# Neural-network predictions for real and hypothetical materials

When orthorhombic C14H14CdBr4O4 (#45) is calculated with ML-r²SCAN+rVV10, the conduction-band effective mass is 5.2 mₑ.
We ran ML-r²SCAN+rVV10 with HSE06 band edges on the PtTe2/single-layer ZrSe2 contact (remark: this method failed a lab check) and found that its Schottky barrier to the conduction band is 0.23 eV.
When the orthorhombic K2PtO2 (011) surface (#71) is calculated with ML-r2SCAN meta-GGA, the ionization energy is 1.64 eV.
When an In0.1875Ga0.8125As0.375P0.625/Al0.5625Ga0.4375As0.9375Sb0.0625 heterostructure on GaAs(001) is calculated with ML-HSE06 with spin–orbit coupling (remark: this method failed a lab check), the hole barrier from In0.1875Ga0.8125As0.375P0.625 into Al0.5625Ga0.4375As0.9375Sb0.0625 is -0.06 eV.
We ran ML-r2SCAN meta-GGA on boron in nickel at 750 K and found that its Gibbs free energy of grain boundary segregation is -1.60 eV.
We ran ML-r2SCAN meta-GGA on the cubic Ca2GaTaO6 (311) surface (#225) and found that its ionization energy is 5.61 eV.
We ran ML-r²SCAN with hybrid band edges on amorphous Al0.8Ti0.2O1.6 on InAs (remark: a learned potential made the glass; this method failed a lab check) and found that its conduction band discontinuity (Al0.8Ti0.2O1.6 relative to InAs) is 3.02 eV.
We ran ML-r²SCAN+rVV10 on glassy Ge30Si18Te29Se23 (remark: a learned potential made the glass) and found that its E_form is -0.06 eV/atom.
We ran ML-r2SCAN meta-GGA on the monoclinic RuSiO6 (001) surface (#5) (from the bulk band edges) and found that its ionization energy is 8.45 eV.
When the hexagonal Sc12Rh7Si16 (0001) surface (#191) is calculated with ML-r2SCAN meta-GGA, the E_surf is 1.69 J/m².
We ran ML-r2SCAN meta-GGA on monoclinic C3H4KN3O4 (#5) (remark: without LO-TO splitting) and found that its highest-frequency Γ mode without LO–TO splitting is 3516 cm⁻¹.
When Rb2InTe2 (P21/c) is calculated with ML-r²SCAN+rVV10, the hole mass is 2.53 mₑ.